Surrogate-model predictions

Formula & Symmetry & System & Theory & Remark & Result \\
\hline
diamond-cubic germanium & - & diffusion of Ge-site Br via Ge vacancies, q=+1 & surrogate r2SCAN & - & migration barrier 1.43 eV \\
wurtzite GaN & P63mc & Ba on Ga's site next to interstitial C & ML-predicted HSE06 & shallow levels aren't counted & charge-state transition level (0/−) referenced to the VBM 2.49 eV \\
rhombohedral lanthanum aluminium oxide & R$\bar{3}$c, #167 & antisite Al on the O sublattice complexed with a substitutional Mn impurity at the Al site & ML-HSE06 & shallow levels aren't counted & charge-state transition level (+/0) under the CBM 2.06 eV \\
diamond cubic Si & Fd-3m & Sc on Si's site next to Se on Si's site & estimated HSE06 & - & complex binding energy (Sc$_{\mathrm{Si}}^{-}$ + Se$_{\mathrm{Si}}^{2+}$ ⇌ (Sc$_{\mathrm{Si}}$–Se$_{\mathrm{Si}}$)$^{+}$, energy cost of separating the pair) 1.78 eV \\